Crystal; Symmetry; System; Functional; Remark; Result
Cu3EuScGeO6; P2_1/c; -; ML-r²SCAN; -; ΔEf -2.04 eV per atom
AuSi; P-6; -; ML-r²SCAN, quasi-harmonic to first order; -; αV/3 at room temperature (r2SCAN) 9.0 ppm/K
VAu2/SiGe(001) stack; -; -; ML-r²SCAN with HSE06 band edges; this method failed a lab check; n-SBH 0.76 eV
ordered K0.5Rb0.5SbP2S6; P2_1; -; ML-r²SCAN+rVV10; -; electron effective mass 2.26 mₑ
Br in Pd at 600 K; -; -; ML-r²SCAN; -; ΔG_seg at grain boundaries -0.77 eV
OsBa on amorphous HfSiO4; -; -; ML-r²SCAN; "a learned potential made the glass; this method failed a lab check"; eWF 3.65 eV
glassy HfO1.063N0.624; -; -; ML-r²SCAN with HSE06's shift; "a learned potential made the glass; this method failed a lab check"; predicted Eg (Tauc) 3.46 eV
Ac6La3Mo2W4O30; C222_1; -; ML-PBEsol+U; -; static dielectric constant ε0 24.7
InAl2Sb3; P3m1; H interstitial defect; an ML model of the study of a defect (r²SCAN+rVV10, against HSE06's band edges); further charges may be stable; ΔHf of the defect at EF = E_VBM + Eg/2 in its most favorable growth limit 1.44 eV
a-SiO2/a-HfO2 (oxide layer: 50% Mo + 50% Sn, 3.6×10¹⁴ cations/cm²); -; -; ML-r²SCAN; "a learned potential made the glass; this method failed a lab check; the HfO2 is largely crystalline"; ΔVth -0.174 V
Gd2Co(SeO4)2(TeO3)2; P-1; -; ML-r²SCAN+U and PBEsol+U; -; static dielectric constant ε0 9.4
glassy As17Ga16Se39S28; -; -; an ML model of a learned potential; -; density 3.86 g/cm3